Rough figures, taken from calculations and perturbed at random

monoclinic Ga2O3, complex of carbon in place of one oxygen atom and iron in place of one gallium atom by approximate HSE06 → pair binding energy at total charge 0 -0.17 eV
α-Al2O3, complex of C replacing an Al atom and Zn on the Al site by approximate HSE06 (remark: C_Al–Zn_Al(-3) has rearranged away from the named sites; the host may rearrange around C_Al–Zn_Al(-3); C_Al–Zn_Al(-6) has rearranged away from the named sites; the host may rearrange around C_Al–Zn_Al(-6); C_Al–Zn_Al(-6) may not be converged) → -3/-6 charge-state transition energy above the VBM 6.73 eV
bixbyite In2O3, 1NN complex of Zn substituting for In with the C_O substitutional defect by approximate HSE06 (remark: C_O–Zn_In(+5) may not be converged; C_O(+6) may not be converged) → binding energy of the pair in charge state +5 3.72 eV
bixbyite Y2O3, single Zr atom replacing Y paired with the Zr_Y substitutional defect at nearest-neighbour distance by approximate HSE06 → depth of the -1/-2 level below the CBM 0.5 eV